Surrogate-model predictions

Formula  System  Functional  Result
monoclinic HfO2  substitutional aluminum on the hafnium sublattice next to an extra, interstitial manganese atom  ML-HSE06  binding energy of the pair in charge state -1 0.75 eV
SrTiO3  Zr_i^+2, tetragonal  surrogate r2SCAN  migration barrier 1.96 eV